# A fitted model's guesses for possibly hypothetical materials (not simulated directly)

amorphous In2O3-ZnO-Nb2O5-Al2O3 (molar ratio 23.3:45:20.9:10.9) by ML-r²SCAN+rVV10 (remark: a learned potential made the glass) => elastic modulus (E) 99 GPa
amorphous Te72Ge17Se7Si4 by ML-r²SCAN+rVV10 (remark: a learned potential made the glass) => elastic modulus (E) 18.7 GPa